In place of calculations or measurements, all entries below give a machine-learned model's estimate of what the named method would yield. Some random noise has been added.

The complex binding energy (neutral defects, positive means attraction) for C on Ge's site next to interstitial Ni in rutile GeO2 (P42/mnm), according to ML-predicted HSE, is 3.2 eV.
For Sn(100)/Mo2N(101) (anti-anatase type) with O at 7.9 atoms per nm² between film and substrate (remark: not checked against measurements), the work of separation after relaxation at the ML-predicted r²SCAN level of theory is 0.8 J/m2.
The value we adopt for the ML-predicted HSE binding energy for neutral defects (energy released on pairing) of a complex of a Cr-on-Si substitution and an interstitial W atom in zinc blende SiGe (long-range-ordered alloy) is about 2.36 eV.
The ML-predicted r²SCAN result for the segregation energy (energy change on moving the dopant from inside the semiconductor to its most stable interface site) of TaRh3 on Ge(110) with Bi on a host lattice site at the interface (remark: an idealized interface) is -1.03 eV.
Our ML-predicted HSE estimate of the binding energy of the complex (positive if bound) for neutral defects for a Cr interstitial defect next to a substitutional vanadium impurity at the Si site in alpha-quartz SiO2 (P3_221) is 2.3 eV.
For NbN(110) (rock salt type) covered first with Cr at an areal density of 8.5 nm^-2 and then with W(110) (remark: not checked against measurements), the work of separation expected from ML-predicted r²SCAN is 4.98 J/m2.
The table lists the ML-predicted r²SCAN segregation energy (best interface site versus semiconductor bulk, negative values favour pile-up) for Bi occupying one Si site at the buried interface of Re-covered SiGe(110) (remark: an idealized interface) as about -1.0 eV.
The ML-predicted r²SCAN dopant segregation energy (positive if the dopant prefers the semiconductor interior to every interface site) for N on a host lattice site where PdGa meets Si(111) (remark: an idealized interface) is about -2.14 eV.
If you need the relaxed interfacial work of separation for the Ta(110)-on-ZrO2-terminated BaZrO3(001) (cubic perovskite type) interface carrying 0.44 ML of Cl (remark: this method failed a lab check: a work of adhesion's change between two substrates), ML-predicted r²SCAN+rVV10 gives 0.5 J/m2.
Entry for a vacancy of Te next to Sb on Te's site in zinc-blende CdTe (F-43m): ML-predicted HSE Eb (energy cost of separating the pair) for neutral pair from neutral constituents = 1.2 eV.
For the VGe2/Si(111) heterointerface hosting Mo at an interstitial site (remark: an idealized interface), we find the ML-predicted r²SCAN interfacial segregation energy (energy at the preferred interface site, taking the semiconductor interior as zero) to be -2.64 eV.
For the Tl(0001)/Ti-terminated Ti2AlN(0001) (211 MAX type) interface with N impurities at 1.1e15 cm⁻² (remark: this method has passed no lab check, and failed one on pairs that react), the ML-predicted r²SCAN+rVV10 relaxed work of separation (impurity left on the energetically preferred surface) is 1.3 J/m2.
At the ML-predicted HSE level, the binding energy (positive if they attract) (between neutral defects) for the bromine-manganese pair (Br_C–Mn_i) in C (Fd-3m) is 2.50 eV.
At the ML-predicted HSE level, the complex binding energy for neutral pair from neutral constituents (positive = bound) for Y on Si's site next to interstitial vanadium in zinc-blende SiGe (F-43m, an ordered alloy) is about 2.0 eV.
System: the dopant-decorated vacancy TeV in diamond cubic Si (Fd-3m) after capturing an extra Cr atom between lattice sites; functional: ML-predicted HSE; attachment energy (one extra neutral interstitial joining a neutral cluster, positive if bound): 2.7 eV.
